Surrogate-model predictions

Compound	Space group	System	Method	Result
polar orthorhombic HfO2	-	Sr on the Hf sublattice and W substituting for Hf side by side	ML-estimated HSE06	complex binding energy with E_F at the conduction band's bottom -1.16 eV
wurtzite GaN	-	Cd replacing a Ga atom next to Zn substituting for Ga	surrogate HSE06	binding energy (positive if they attract) (Cd_Ga(+1) + Zn_Ga(0) → Cd_Ga–Zn_Ga(+1)) 0.43 eV
bulk 2H-WS2	-	Ba on W's site next to Ba on W's site	estimated HSE06	binding energy (positive if they attract) (between neutral defects) 2.58 eV
α-Al2O3	-	Be on Al's site next to interstitial Cl	ML-HSE06	binding energy with pair and constituents neutral 3.59 eV
4H-SiC	P63mc	Cl atom at an interstitial site beside a B atom occupying a C site	ML-HSE06	binding energy for all-neutral constituents 4 eV
monoclinic ZrO2	-	nearest-neighbour configuration of an extra F atom between lattice sites and a single Li interstitial	surrogate HSE06	stabilization energy of the pair in F_i(-1) + Li_i(+1) → F_i–Li_i(0) 0.65 eV
zinc-blende GaAs	-	interstitial copper beside substitutional molybdenum on the gallium sublattice	ML-predicted HSE06	binding energy (positive if they attract) (Mo_Ga(-1) + Cu_i(+1) → Mo_Ga–Cu_i(0)) 0.77 eV
diamond cubic Si	-	complex of an extra Mn atom between lattice sites and the Fe interstitial at nearest-neighbour separation	estimated HSE06	energy gain upon Fe_i(0) + Mn_i(0) → Fe_i–Mn_i(0) 0.57 eV